Calculated results with some random noise added

According to approximate HSE06, fluorine replacing oxygen adjacent to an aluminum vacancy in theta-aluminium oxide has a binding energy (positive if they attract) (between neutral defects) of 6.64 eV.

At the approximate HSE06 level, a tin substitutional adjacent to copper in an interstitial position in diamond cubic elemental silicon (space group Fd$\bar{3}$m) shows a binding energy (positive if they attract) (Sn_Si(0) + Cu_i(+1) → Sn_Si–Cu_i(+1)) of 0.21 eV.

According to approximate HSE06, an arsenic antisite on the boron site adjacent to hydrogen in an interstitial position in cubic boron monoarsenide (space group F$\bar{4}$3m) has a binding energy (positive if they attract) (between neutral defects) of 1.69 eV.

At the approximate HSE06 level, beryllium replacing boron adjacent to a nitrogen antisite on the boron site in h-boron nitride (space group P6$_3$/mmc) shows a binding energy (positive if they attract) (between neutral defects) of 2.48 eV.